## a-Hf$_{0.62}$Si$_{0.32}$Sr$_{0.06}$O$_{1.94}$
ML-r2SCAN with HSE06's shift results
remark: a learned potential made the glass; this method failed a lab check
predicted Tauc band gap: 5.80 eV

## a-BiO$_{x}$N$_{y}$ (O:N = 75:25)
ML-r2SCAN with HSE06's shift results
remark: a learned potential made the glass; this method failed a lab check
predicted Tauc band gap: 2.33 eV

## amorphous Y51Fe49 oxide
ML-r2SCAN with HSE06's shift results
remark: a learned potential made the glass; this method failed a lab check
predicted Tauc band gap: 4.22 eV

## a-Si$_{0.54}$B$_{0.32}$Al$_{0.14}$O$_{1.77}$
ML-r2SCAN with HSE06's shift results
remark: a learned potential made the glass; this method failed a lab check
predicted Tauc band gap: 7.57 eV

## amorphous Si33In10Se57
ML-r2SCAN with HSE06's shift results
remark: a learned potential made the glass; this method failed a lab check
predicted Tauc band gap: 1.94 eV

## amorphous Mg50Zr45Nb5 oxide
ML-r2SCAN with HSE06's shift results
remark: a learned potential made the glass; this method failed a lab check
predicted Tauc band gap: 4.87 eV

## a-SiTiO$_{x}$N$_{y}$ (Si:Ti = 61:39, O:N = 84:16)
ML-r2SCAN with HSE06's shift results
remark: a learned potential made the glass; this method failed a lab check
predicted Tauc band gap: 3.90 eV

## a-La$_{0.65}$Zr$_{0.26}$Ta$_{0.09}$O$_{1.72}$
ML-r2SCAN with HSE06's shift results
remark: a learned potential made the glass; this method failed a lab check
predicted Tauc band gap: 5.10 eV

## a-As$_{30}$Ga$_{12}$Ge$_{22}$Se$_{36}$
ML-r2SCAN with HSE06's shift results
remark: a learned potential made the glass; this method failed a lab check
predicted Tauc band gap: 0.99 eV

## amorphous Nb42Si29Hf29 oxide
ML-r2SCAN with HSE06's shift results
remark: a learned potential made the glass; this method failed a lab check
predicted Tauc band gap: 4.47 eV

## amorphous Al55Y24H21 oxide
ML-r2SCAN with HSE06's shift results
remark: a learned potential made the glass; this method failed a lab check
predicted Tauc band gap: 5.81 eV

## a-In$_{0.49}$Si$_{0.4}$W$_{0.11}$O$_{1.865}$
ML-r2SCAN with HSE06's shift results
remark: a learned potential made the glass; this method failed a lab check
predicted Tauc band gap: 3.98 eV

## amorphous Ta72Al15Hf7Nb6 oxynitride with 38% N
ML-r2SCAN with HSE06's shift results
remark: a learned potential made the glass; this method failed a lab check
predicted Tauc band gap: 3.35 eV

## a-As$_{9}$Sb$_{44}$Se$_{47}$
ML-r2SCAN with HSE06's shift results
remark: a learned potential made the glass; this method failed a lab check
predicted Tauc band gap: 0.92 eV

## amorphous Hf58Si42 oxynitride with 31% N
ML-r2SCAN with HSE06's shift results
remark: a learned potential made the glass; this method failed a lab check
predicted Tauc band gap: 4.11 eV

## a-AlSiO$_{x}$N$_{y}$ (Al:Si = 94:6, O:N = 88:12)
ML-r2SCAN with HSE06's shift results
remark: a learned potential made the glass; this method failed a lab check
predicted Tauc band gap: 5.15 eV